Estimates from a network trained on simulations for known or invented materials (not calculations)

With ML-HSE06 on a learned potential's paths, we obtain for O vacancy hopping in triclinic Zn₂Ba₃O₅ (P1̄, triclinic) (ion charge: -2, path: the easiest) a migration barrier of 0.59 eV.

Calculations on the triclinic In₄Mg₈Hf₃Ca₉ (11̄0) surface (P1, triclinic) with ML-r²SCAN yield a work function of 3.16 eV.

Calculations on Al with Pt in solid solution (900 K) with ML-r²SCAN yield a grain boundary segregation free energy of -0.55 eV.

Calculations on orthorhombic Zn₃Ni₄Hf (Pmma, orthorhombic) with ML-r²SCAN yield a bulk elastic modulus of 166 GPa.

Calculations on Cl_O in tetragonal tin(IV) oxide (P4₂/mnm, tetragonal) with ML-HSE06 (remark: further charges may be stable) yield an E(+/0) - E_VBM of 2.85 eV.

Calculations on interstitial Sb in BaNaSb (P63/mmc) with ML-r²SCAN+rVV10 with HSE06 band edges (remark: further charges may be stable) yield an E(0/-) - E_VBM of 0.66 eV.

Calculations on Ti–Hf–Zr–O glass (19.7 at.% Ti, 7.7 at.% Hf, 6 at.% Zr and 66.7 at.% O) with ML-r²SCAN with HSE06's shift (remark: a learned potential made the glass; this method failed a lab check) yield an estimated Eg (Tauc) of 4.16 eV.

Calculations on Zr–Y–Si–Hf–O–N glass (10.2 at.% Zr, 10.2 at.% Y, 9.8 at.% Si, 7.5 at.% Hf, 46.1 at.% O and 16.2 at.% N) with ML-r²SCAN+rVV10 (remark: a learned potential made the glass) yield a mass density of 5.65 g/cm³.

With ML-r²SCAN, we obtain for the a-SiO₂/a-HfO₂ heterostructure with a ternary oxide interlayer of 75 cation% Na and 25 cation% Mo (remark: a learned potential made the glass; this method failed a lab check; the HfO2 is largely crystalline) a Vth shift of -1.397 V.

With ML-r²SCAN+rVV10, we obtain for amorphous Al38Sn3Se59 (remark: a learned potential made the glass) a formation energy per atom (E_form) of -0.88 eV/atom.

With ML-r²SCAN, we obtain for amorphous Sn50In47Hf3 oxide (remark: a learned potential made the glass) an εs of 15.6.

With ML-r²SCAN+rVV10, we obtain for cubic ScNaFr₂Br₆ (Fm3̄m, cubic) an E_form of -2.02 eV/atom.

With ML-r²SCAN+rVV10, we obtain for C6H9BrN2O6P2 (P-1) a me* of 9.9 m_0.

With ML-r²SCAN, we obtain for the triclinic Pt₂Pd₄Fe₄YLa (100) surface (P1, triclinic) a work function of 3.75 eV.

Calculations on the rhombohedral HgBeAs₂Se₄S (112̄3) surface (R3m, rhombohedral) with ML-r²SCAN yield a surface energy γ of 0.24 J/m2.

With ML-r²SCAN, we obtain for rhombohedral Zn₃Ru (R3̄m, rhombohedral) a G of 65 GPa.

With ML-r²SCAN+rVV10, we obtain for trigonal TiP₃N₆ (P3m1, trigonal) a me* of 3.8 m_0.

Calculations on tetragonal Li₅SbS (I4₁md, tetragonal) with ML-r²SCAN+rVV10 yield a bulk elastic modulus of 35.2 GPa.

With ML-PBEsol, we obtain for Bi3SbS6 (C2/m) a bulk elastic modulus of 30.2 GPa.

Calculations on the (10-17) surface of K4Au7Ta2 (R-3m) with ML-r²SCAN yield a surface energy γ of 0.50 J/m2.

With ML-r²SCAN+rVV10, we obtain for ZnCu₃Cl₂(OH)₆ (2L) (remark: this method failed a lab check) a work of adhesion (Wad) of 0.739 J/m2.

Calculations on PtSc in contact with amorphous SiO₂ with ML-r²SCAN (remark: a learned potential made the glass; this method failed a lab check) yield a gate electrode EWF of 3.46 eV.

Calculations on the Ge–W exchange defect in hexagonal W₃GeSe₈ (P6̄m2, hexagonal) (charge: 0) with ML-r²SCAN+rVV10 yield an antisite pair formation energy (nearby sites) of 3.22 eV.

Calculations on orthorhombic Co₂VTe₄ (Immm, orthorhombic) with ML-r²SCAN, quasi-harmonic to first order yield a direction-averaged linear expansion coefficient αL(300 K) computed with the r2SCAN functional of 13.7 ppm/°C.